Estimated by a model fitted to DFT

compound; symmetry; case; method; migration barrier [eV]
ordered crystalline IGZO; -; Sr_i migration, +2 charge state; ML-predicted DFT-r2SCAN; 1.28
β-silicon nitride; -; Be_i migration, neutral; ML-DFT-HSE06; 0.6
Al2O3; R-3c; As migration by the interstitial mechanism, corundum, charge +1; ML-estimated DFT-HSE06; 2.14
HfO2; Pca21; Ru migration by the interstitial mechanism, polar orthorhombic, charge +1; estimated DFT-r2SCAN; 2.5